Estimated by a model fitted to DFT

{"formula": "PdSb2(100) [Pa-3] covered by NdTe(100) [Fm-3m]", "xc": "ML-estimated r2SCAN+rVV10", "ideal work of separation [J m-2]": 1.28}
{"formula": "TaS2(0001) [P6_3/mmc] covered by YPt3(100) [Pm-3m]", "xc": "ML-estimated r2SCAN+rVV10", "ideal work of separation [J m-2]": 1.86}
{"formula": "ThCu2P2(10-11) [P-3m1] covered by LaMg(110) [Pm-3m]", "xc": "ML-estimated r2SCAN+rVV10", "remark": "this method failed a lab check: work of separation", "ideal work of separation [J m-2]": 1.59}
{"formula": "CdAs2(100) [I4_122] covered by LaSeF(0001) [P6_3/mmc]", "xc": "ML-estimated r2SCAN+rVV10", "ideal work of separation [J m-2]": 0.47}
{"formula": "CaH2(100) [Pnma] covered by Tl(10-10) [P6_3/mmc]", "xc": "ML-estimated r2SCAN+rVV10", "remark": "this method failed a lab check: work of separation", "ideal work of separation [J m-2]": 0.49}
{"formula": "P63/mmc PdTe(10-10) on I-42d CuGaSe2(101)", "xc": "ML-estimated r2SCAN+rVV10", "remark": "this method failed a lab check: work of separation", "ideal work of separation [J m-2]": 0.46}
{"formula": "Fe4N(100) [Pm-3m] covered by Ta2C(0001) [P-3m1]", "xc": "ML-estimated r2SCAN+rVV10", "ideal work of separation [J m-2]": 5.3}
{"formula": "Pnma TiSi(110) on Fm-3m ScB12(110)", "xc": "ML-estimated r2SCAN+rVV10", "ideal work of separation [J m-2]": 3.68}
{"formula": "BiTaO4(010) [Pnna] covered by V6Si5(110) [Ibam]", "xc": "ML-estimated r2SCAN+rVV10", "remark": "this method failed a lab check: work of separation", "ideal work of separation [J m-2]": 0.69}
{"formula": "HoRh(110) [Pm-3m] covered by TiSi2(010) [Fddd]", "xc": "ML-estimated r2SCAN+rVV10", "ideal work of separation [J m-2]": 3.04}
{"formula": "CeO2(111) (fluorite type)–Cr(110) interface", "xc": "ML-estimated r2SCAN+rVV10", "remark": "this method failed a lab check: a work of adhesion's change between two substrates", "ideal work of separation [J m-2]": 2.81}
{"formula": "W(110) [Im-3m] covered by PaN(111) [Fm-3m]", "xc": "ML-estimated r2SCAN+rVV10", "ideal work of separation [J m-2]": 4.43}